Surrogate-model predictions

With ML-r2SCAN+rVV10, we obtain for BaAgP(101̄0) [P6₃/mmc] with a BaTiO₃(100) [P4mm] overlayer a W_sep of 0.7 J/m2. Calculations on PbBi₂S₄(001) [Pnma] with a Mo(110) [Im3̄m] overlayer with ML-r2SCAN+rVV10 (remark: this method failed a lab check: work of separation) yield a W_sep of 2.5 J/m2. Calculations on P42/mnm V8N(100) on Imma BaPbO3(001) with ML-r2SCAN+rVV10 (remark: this method failed a lab check: work of separation) yield a W_sep of 5.3 J/m2. With ML-r2SCAN+rVV10, we obtain for BaMg₂P₂(0001) [P3̄m1] with a BaI₂(001) [Pnma] overlayer a W_sep of 0.4 J/m2.